# Values estimated by a neural network (not simulated directly)

We ran ML-r2SCAN with HSE06 band edges on the O_i defect in Zn4CdSe4S (space group Imm2) (in the growth limit that most favours this defect) (remark: further charges may be stable) and found that its midgap formation energy is 1.7 eV. When Rh on Ru's site in Ru2SeS3 (space group P21) is calculated with an ML model of the study of a defect (r2SCAN, against HSE06's band edges) (remark: further charges may be stable), the defect formation energy at mid-gap under the most favorable growth conditions is 0.1 eV. When the Pt_Al defect in Al5Bi3O12 (space group Ia-3d) (in the growth limit that most favours this defect) is calculated with ML-r2SCAN with HSE06 band edges (remark: further charges may be stable), the midgap formation energy is 1.3 eV. We ran ML-r2SCAN with HSE06 band edges on the I_Se defect in Al12Ba3Se20 (space group Pmn2_1) (in the growth limit that most favours this defect) (remark: further charges may be stable) and found that its midgap formation energy is 0.9 eV. When the Mn_Si defect in La2Si2O7 (lanthanum pyrosilicate) (space group C2/m) (in the growth limit that most favours this defect) is calculated with ML-r2SCAN with HSE06 band edges (remark: further charges may be stable), the midgap formation energy is 1.2 eV. When F on Se's site in RhSbSe (space group P213) (in the growth that favours it most) is calculated with ML-r2SCAN with HSE06 band edges (remark: further charges may be stable), the midgap formation energy is 1.4 eV. When the V_Ti defect in Ba2TiO4 (dibarium titanate) (space group Pnma) (in the growth limit that most favours this defect) is calculated with ML-r2SCAN with HSE06 band edges (remark: further charges may be stable), the midgap formation energy is 2.1 eV. We ran ML-r2SCAN with HSE06 band edges on the Ni_Cu defect in AlCu2BSe4 (space group I-4) (in the growth limit that most favours this defect) (remark: further charges may be stable) and found that its midgap formation energy is 0.7 eV. When the La_Ba defect in Au2Sr4BaO8 (space group I4/mmm) (in the growth limit that most favours this defect) is calculated with ML-r2SCAN with HSE06 band edges (remark: further charges may be stable), the midgap formation energy is 0.5 eV. We ran an ML model of the study of a defect (r2SCAN+rVV10, against HSE06's band edges) on the S_P defect in K18SbP5 (space group P-6m2) (remark: further charges may be stable) and found that its defect formation energy at mid-gap under the most favorable growth conditions is 0.1 eV. We ran ML-r2SCAN with HSE06 band edges on the H_i defect in ZrY2CaO6 (space group R3) (in the growth limit that most favours this defect) (remark: further charges may be stable) and found that its midgap formation energy is 1.1 eV. We ran ML-r2SCAN+rVV10 with HSE06 band edges on the F_S defect in In2Ag2SeS3 (space group C2) (in the growth limit that most favours this defect) (remark: further charges may be stable) and found that its midgap formation energy is 1.0 eV.